Surrogate-model predictions

crystal, method, remark, work of separation [J/m²]
VIr₃ (111) (Pm-3m)/ZrGe₂ (010) (Cmcm), ML-predicted r2SCAN+rVV10, -, 3.84
RuAl (111) (Pm-3m)/IrSi (011) (Pnma), ML-predicted r2SCAN+rVV10, -, 4.61
NbC (100) (Fm-3m)/PrScO₃ (100) (Pnma), ML-predicted r2SCAN+rVV10, this method failed a lab check: work of separation, 1.56
ScNi₂ (110) (Fd-3m)/CaZrO₃ (001) (Pnma), ML-predicted r2SCAN+rVV10, this method failed a lab check: work of separation, 2.07
P21/m HfTe3(001) on P21/c As2S3(010), ML-predicted r2SCAN+rVV10, this method failed a lab check: work of separation, 0.24
Ti₅Si₃ (10-10) (P6₃/mcm)/ScAlO₃ (001) (Pnma), ML-predicted r2SCAN+rVV10, this method failed a lab check: work of separation, 2.76
Fm-3m ScSb(100) on Pm-3n Mo3Ge(110), ML-predicted r2SCAN+rVV10, -, 2.52
P63/mcm Zr5Si3(10-10) on Fd-3m ZnAl2O4(110), ML-predicted r2SCAN+rVV10, this method failed a lab check: work of separation, 2.54
Pna21 BiInO3(010) on P21/c As2S3(010), ML-predicted r2SCAN+rVV10, -, 0.54
Ta₂Ni (211) (I4/mcm)/Cs (100) (Im-3m), ML-predicted r2SCAN+rVV10, -, 1.03
W (110) (Im-3m)/PaOBr₃ (10-1) (C2/m), ML-predicted r2SCAN+rVV10, this method failed a lab check: work of separation, 0.77
Bi₂O₂Te (101) (I4/mmm)/Pr₂O₃ (0001) (P-3m1), ML-predicted r2SCAN+rVV10, -, 0.65
RuAl (110) in contact with NbO (110) (niobium monoxide structure), ML-predicted r2SCAN+rVV10, "this method has passed no lab check, and failed one on pairs that react", 3.44
Os (0001) in contact with CoSi (001) (FeSi structure), ML-predicted r2SCAN+rVV10, "this method has passed no lab check, and failed one on pairs that react", 4.27
Ir₂P (100) (Fm-3m)/FeCo (110) (Pm-3m), ML-predicted r2SCAN+rVV10, -, 5.07
RuAl (110) in contact with MoSi₂ (001) (molybdenum disilicide structure), ML-predicted r2SCAN+rVV10, "this method has passed no lab check, and failed one on pairs that react", 4.2